Surrogate-model predictions

{"compound": "monoclinic Ga2O3", "system": "first-neighbour pair formed by the Cd_Ga substitutional defect and the K-on-Ga substitution", "method": "ML-predicted HSE06", "neutral binding energy [eV]": 0.61}
{"compound": "monoclinic HfO2", "system": "Br on O's site next to In on Hf's site", "method": "ML-estimated HSE06", "binding energy of the neutral pair [eV]": 5.54}
{"compound": "wurtzite GaN", "space_group": "P63mc", "system": "C_Ga-Ga_i complex", "method": "estimated HSE06", "energy gain upon C_Ga(+1) + Ga_i(+1) + e⁻ → C_Ga–Ga_i(+1) [eV]": 3.98}
{"compound": "3C-SiC", "system": "single Ca atom replacing C paired with C substituting for Si at nearest-neighbour distance", "method": "surrogate HSE06", "defect-pair binding energy for C_Si(0) + Ca_C(+1) → C_Si–Ca_C(+1) [eV]": 2.73}